{"formula": "trigonal MgSr7O8 (magnesium strontium oxide)", "sg": "P3m1, trigonal", "xc": "ML-GW (G0W0 from r2SCAN)", "estimated band gap Eg [eV]": 5.3}
{"formula": "monoclinic Ba3AgPb3 intermetallic", "sg": "C2/m, monoclinic", "case": "(001) facet", "xc": "ML-DFT (r2SCAN)", "vacuum work function [eV]": 2.7}
{"formula": "triclinic Mg2P3WS6N3", "sg": "P1, triclinic", "xc": "ML-r2SCAN+rVV10", "hole effective mass mh* [m₀]": 2.8}
{"formula": "MgCo4O8", "sg": "C2/m", "xc": "ML-r2SCAN+U", "remark": "without LO-TO splitting", "ω_max(Γ) [1/cm]": 661}
{"formula": "cubic SrSnF6 (strontium tin fluoride)", "sg": "Fm-3m, cubic", "case": "(110) facet, from the bulk band edges", "xc": "ML-DFT (r2SCAN)", "ionisation energy [eV]": 10.2}
{"formula": "lead metastannate/lanthanum scandate heterojunction, pseudomorphic on NaTaO3(001)", "xc": "an ML model of a dielectric-dependent hybrid + spin-orbit coupling", "remark": "this method failed a lab check", "conduction band offset (LaScO3 relative to PbSnO3) [eV]": 2.6}
{"formula": "monoclinic AlVO4 (aluminum vanadium oxide)", "sg": "C2/m, monoclinic", "xc": "ML-DFT-PBEsol", "modulus of rigidity [GPa]": 81}
{"formula": "orthorhombic Ag2SnTe2S", "sg": "Cmc21, orthorhombic", "case": "V(Ag) center", "xc": "ML-DD-RSH-CAM", "remark": "further charges may be stable", "(-/0) acceptor level above the valence band [eV]": 0.0}
{"formula": "CsSnCl3", "sg": "R3m", "xc": "ML-r2SCAN and r2SCAN+rVV10", "electronic dielectric constant": 3.8}
{"formula": "rhombohedral YBiS3 (yttrium bismuth sulfide)", "sg": "R3m, rhombohedral", "xc": "ML-HSE06 + spin-orbit coupling", "electron band mass [m₀]": 0.6}
{"formula": "triclinic Li3InO3 (lithium indium oxide)", "sg": "P1, triclinic", "case": "T = 300 K", "xc": "ML-DFT (r2SCAN)", "lattice contribution to thermal conductivity in the isotopically pure limit [W m-1 K-1]": 5}
{"formula": "non-crystalline Ge20Mg20O60", "xc": "ML-DFT (r2SCAN)", "remark": "a learned potential made the glass", "low-frequency dielectric constant": 9}
{"formula": "Ba0.5Sr0.5TiO3/KNb0.75Sb0.25O3 heterojunction, pseudomorphic on GdScO3(001)", "xc": "an ML model of a dielectric-dependent hybrid + spin-orbit coupling", "remark": "this method failed a lab check", "conduction band offset (KNb0.75Sb0.25O3 relative to Ba0.5Sr0.5TiO3) [eV]": -0.5}
{"formula": "tetragonal Ni4Pd3Cu intermetallic", "sg": "P4/mmm, tetragonal", "case": "(104) facet", "xc": "ML-DFT (r2SCAN)", "surface formation energy [J m⁻²]": 1.7}
{"formula": "scandium monoselenide/cadmium sulfide (000-1) contact", "xc": "ML-DFT (r2SCAN)", "interfacial energy [J m⁻²]": -1.3}
{"formula": "strontium stannate/Ba0.5Sr0.5TiO3 heterojunction, pseudomorphic on SrTiO3(001)", "xc": "an ML model of a dielectric-dependent hybrid + spin-orbit coupling", "remark": "this method failed a lab check", "conduction band offset (Ba0.5Sr0.5TiO3 relative to SrSnO3) [eV]": -0.4}
{"formula": "tetragonal Mg2Pd2In intermetallic", "sg": "P4/mbm, tetragonal", "case": "In/Pd site exchange, charge: 0", "xc": "ML-DFT (r2SCAN)", "swap energy ΔE_swap for two nearby atoms [eV]": 1.3}
{"formula": "monoclinic Zn3Ag6In intermetallic", "sg": "P21/m, monoclinic", "xc": "ML-DFT (r2SCAN)", "modulus of rigidity [GPa]": 23}
{"formula": "BaSrCu2S3", "sg": "C2/m", "xc": "ML-DFT (r2SCAN)", "electronic part of the relative permittivity at the r²SCAN level": 6.2}
{"formula": "(10-10)-oriented hexagonal BP surface", "sg": "P63mc, hexagonal", "case": "from the bulk band edges", "xc": "ML-DFT (r2SCAN)", "ionisation energy [eV]": 4.9}
{"formula": "amorphous Sm0.5Si0.5O1.5N0.17 on Si", "xc": "ML-r2SCAN with hybrid band edges", "remark": "a learned potential made the glass; this method failed a lab check; 4f levels left out", "conduction band offset (CBO, Sm0.5Si0.5O1.5N0.17 relative to Si) [eV]": 2.1}
{"formula": "P3121 GeO2(10-11) on Fm-3m LaN(100)", "xc": "ML-r2SCAN+rVV10 with HSE06 band edges", "valence band offset (GeO2 relative to LaN) [eV]": -3.6}
{"formula": "Ni2RhPd", "sg": "Immm", "xc": "ML-DFT-PBEsol", "intrinsic resistivity at 300 K [μΩ cm]": 5}
{"formula": "orthorhombic ZrGeTe4", "sg": "Cmc21, orthorhombic", "case": "Mn(Te) center", "xc": "ML-DD-RSH-CAM", "remark": "further charges may be stable", "(0/+) donor level above the valence band [eV]": 0.1}
{"formula": "orthorhombic La3Rh4In4 intermetallic", "sg": "Immm, orthorhombic", "case": "In/La site exchange, charge: 0", "xc": "ML-DFT (r2SCAN)", "swap energy ΔE_swap for two nearby atoms [eV]": 1.2}
{"formula": "La3Ir4Zr4", "sg": "I-43m", "xc": "ML-DFT (r2SCAN)", "modulus of rigidity [GPa]": 29}
{"formula": "tetragonal SmNiSi3 (samarium nickel silicide)", "sg": "I4mm, tetragonal", "xc": "ML-DFT (r2SCAN)", "E_f [eV per atom]": -0.7}
{"formula": "hexagonal LuPdAl intermetallic", "sg": "P-62m, hexagonal", "xc": "ML-DFT (r2SCAN)", "modulus of rigidity [GPa]": 36}
{"formula": "β-Ga2O3/β-(Al0.625Ga0.375)2O3 heterojunction, pseudomorphic on β-InGaO3(001)", "xc": "an ML model of a dielectric-dependent hybrid + spin-orbit coupling", "remark": "this method failed a lab check", "valence band offset (β-Ga2O3 relative to β-Al1.25Ga0.75O3) [eV]": 0.2}
{"formula": "triclinic Bi3(GaO3)S3", "sg": "P-1, triclinic", "xc": "ML-DFT (r2SCAN)", "estimated band gap Eg [eV]": 1.6}
{"formula": "monoclinic NaAgFe2S4 (sodium silver iron sulfide)", "sg": "Pc, monoclinic", "xc": "ML-DFT (r2SCAN)", "electronic part of the relative permittivity at the r²SCAN level": 7.6}
{"formula": "orthorhombic CaY2O4 (calcium yttrium oxide)", "sg": "Pbcn, orthorhombic", "case": "temperature: 300", "xc": "ML-DFT (r2SCAN)", "r2SCAN-BTE orientationally averaged lattice thermal conductivity at 300 K in the isotopically pure limit [W m-1 K-1]": 4}